Predictions of a model fitted to DFT for known or invented materials (not first-principles results).

We ran ML-DFT-r2SCAN on Nb in W at 550 K and found that its free energy change per solute atom on segregation from the bulk to grain boundaries is -0.3 eV.

When O in Pt at 450 K is calculated with ML-DFT-r2SCAN, the free energy change per solute atom on segregation from the bulk to grain boundaries is -0.6 eV.

When Be in Cu at 850 K is calculated with ML-DFT-r2SCAN, the free energy change per solute atom on segregation from the bulk to grain boundaries is -0.4 eV.

When Sr in Ag at 450 K is calculated with ML-DFT-r2SCAN, the free energy change per solute atom on segregation from the bulk to grain boundaries is -1.0 eV.